Estimates from a network trained on simulations for known or invented materials

formula; theory; remark; band offset VBM(In0.9375Ga0.0625As) − VBM(AlAs0.25Sb0.75) [eV]
In0.9375Ga0.0625As–AlAs0.25Sb0.75 heterointerface, coherently strained to (001)-oriented In0.625Al0.375As; ML-HSE06+SOC; this method failed a lab check; -0.11